ML estimates for materials that may not exist (not first-principles results).

Task: estimate the ML-r2SCAN with hybrid band edges result for the a-Ge<sub>0.9</sub>Al<sub>0.1</sub>O<sub>1.19</sub>N<sub>0.51</sub>/GaN heterojunction (remark: a learned potential made the glass; this method failed a lab check).
Answer: electron tunneling barrier 0.81 eV

Task: estimate the ML-r2SCAN+rVV10 result for V<sub>Se</sub><sup>×</sup> in silver aluminium selenide (I-42d, no. 122) (Se-rich regime).
Answer: E<sub>f</sub> 2.95 eV

Q: What does ML-r2SCAN give for Cu<sub>3</sub>NiTe<sub>2</sub>N<sub>2</sub> (Cmm2, no. 35)?
A: The rigidity modulus is 21.5 GPa.

Q: What does ML-r2SCAN give for HgCrIO6 (P312)?
A: The bulk modulus B is 118 GPa.

Q: What does ML-r2SCAN+rVV10 give for a-Al<sub>2</sub>O<sub>3</sub>–BaO–SiO<sub>2</sub> (24.2 mol% Al<sub>2</sub>O<sub>3</sub>, 41 mol% BaO, 34.8 mol% SiO<sub>2</sub>) (remark: a learned potential made the glass)?
A: The volumetric mass density is 3.79 g/cc.

Task: estimate the ML-r2SCAN+rVV10 result for Nd<sub>3</sub>Al<sub>2</sub>Ni<sub>3</sub>Cl<sub>11</sub> (Fmm2, no. 42).
Answer: Tr(κ<sub>L</sub>)/3 of the isotopically pure material at 300 K (BTE, r2SCAN functional) 0.86 W/m-K

Task: estimate the ML-r2SCAN+rVV10 result for MnPS<sub>2</sub>I (C2/m, no. 12) (remark: without LO-TO splitting).
Answer: highest optical phonon frequency at Γ 570 cm-1

Task: estimate the ML model of a dielectric-dependent hybrid + SOC result for the interface of SrZrO<sub>3</sub> with NaSbO<sub>3</sub> (substrate: BiAlO<sub>3</sub>(001)) (remark: this method failed a lab check).
Answer: barrier height for holes going from SrZrO<sub>3</sub> to NaSbO<sub>3</sub> 0.68 eV

Task: estimate the ML-r2SCAN+rVV10 result for amorphous Si19Al6Te75 (remark: a learned potential made the glass).
Answer: volumetric mass density 4.77 g/cc

Task: estimate the ML-r2SCAN result for CsSrGaSe<sub>3</sub> (Cmcm, no. 63).
Answer: r2SCAN high-frequency relative permittivity 4.55

Task: estimate the ML-r2SCAN result for a-Zr<sub>45</sub>C<sub>9</sub>N<sub>46</sub> (at.%, ρ = 2.889 g/cm³) (remark: a learned potential made the glass).
Answer: zero-frequency dielectric constant 19.7

Task: estimate the ML-r2SCAN+rVV10 with HSE06 band edges result for LaZn<sub>5</sub>(10-10) [P6/mmm] on an YScO<sub>3</sub>(100) [Pnma] substrate (remark: this method failed a lab check).
Answer: φ<sub>Bn</sub> 2.11 eV

Q: What does ML-r2SCAN on a learned potential's paths give for Ca migration by the vacancy mechanism in CaZrO3 (Pm-3m) (charge: 2, path: the easiest)?
A: The E<sub>mig</sub> is 1.89 eV.

Q: What does ML-r2SCAN+rVV10 with HSE06 band edges give for CuPd(110) on LaPO4(010) (monazite structure)?
A: The φ<sub>Bn</sub> is 3.98 eV.

Q: What does ML-r2SCAN give for CaGe on 6H-SiC(0001)?
A: The interfacial energy per unit area (γ<sub>int</sub>) is 1.86 J/m^2.

Task: estimate the ML-r2SCAN+rVV10 result for MnCd<sub>2</sub>GeRh<sub>2</sub>Se<sub>8</sub> (P-1, no. 2).
Answer: m<sub>h</sub>* 1.86 mₑ

Q: What does ML-HSE06 give for Gd2Cu(SO4)2(SeO3)2 (P-1)?
A: The optical dielectric constant is 3.04.

Q: What does ML-r2SCAN with HSE06 band edges give for F<sub>i</sub> in magnesium hexafluorogermanate (R-3m, no. 166) (remark: further charges may be stable)?
A: The acceptor ionization energy (0/-) is 3.78 eV.

Q: What does ML-r2SCAN and HSE06 give for Mn<sub>2</sub>ZrO<sub>6</sub> (P4<sub>2</sub>/mnm, no. 136)?
A: The optical dielectric constant is 6.79.

Q: What does ML-r2SCAN+U and HSE06 give for Ga<sub>3</sub>VO<sub>6</sub> (R-3, no. 148)?
A: The static dielectric constant ε<sub>0</sub> is 16.8.

Task: estimate the ML-r2SCAN+rVV10 result for Pm-3m ScAl3(100) on Pnma SrCO3(101) (remark: this method failed a lab check).
Answer: ideal work of separation (W<sub>sep</sub>) 0.60 J/m^2

Task: estimate the ML-HSE06 on a learned potential's paths result for Zr vacancy (V<sub>Zr</sub>) diffusion in ScZr<sub>3</sub>N<sub>5</sub> (Cm, no. 8) (ion charge: 2, path: the easiest).
Answer: E<sub>mig</sub> 2.37 eV

Q: What does ML-r2SCAN give for Nb<sub>4</sub>VSn<sub>2</sub> (R-3m, no. 166)?
A: The plasma frequency is 2.61 eV.

Q: What does ML-r2SCAN give for Ra2MgH6 (P-3m1) (remark: without LO-TO splitting)?
A: The highest optical phonon frequency at Γ is 1212 cm-1.

Task: estimate the ML-r2SCAN result for Sr<sub>3</sub>PaO<sub>6</sub> (1 0 0) (P2<sub>1</sub>/c, no. 14).
Answer: energy of fluorine adsorption with the regularized-restored SCAN (r²SCAN) functional -0.14 eV

Q: What does ML-r2SCAN give for Fe15AlB32 (Cm)?
A: The E<sub>f</sub> is -0.14 eV atom⁻¹.

Task: estimate the ML-r2SCAN+U+rVV10 result for Nd<sub>2</sub>Mo<sub>3</sub>O<sub>12</sub> (C2/c, no. 15).
Answer: bulk modulus B 75 GPa

Q: What does ML-r2SCAN+rVV10 give for La<sub>2</sub>Zn<sub>3</sub>P<sub>4</sub> (P6<sub>3</sub>/mmc, no. 194)?
A: The electron effective mass m* is 0.48 mₑ.

Q: What does ML-r2SCAN give for TiMo<sub>4</sub>S<sub>10</sub> (Cm, no. 8)?
A: The plasma frequency is 0.85 eV.

Task: estimate the ML-HSE06 + SOC result for the interface of In<sub>0.5625</sub>Al<sub>0.1875</sub>Ga<sub>0.25</sub>P with AlAsP (P content 68.75%) (substrate: GaP(001)) (remark: this method failed a lab check).
Answer: barrier height for electrons going from In<sub>0.5625</sub>Al<sub>0.1875</sub>Ga<sub>0.25</sub>P to AlAs<sub>0.3125</sub>P<sub>0.6875</sub> -0.33 eV

Task: estimate the ML-r2SCAN result for Al alloyed with P (T = 550 K).
Answer: GB segregation free energy -0.59 eV

Task: estimate the ML-r2SCAN+rVV10 result for MoO<sub>3</sub>(100) [Pnma] covered by V<sub>8</sub>N(100) [P4<sub>2</sub>/mnm] (remark: this method failed a lab check).
Answer: ideal work of separation (W<sub>sep</sub>) 4.33 J/m^2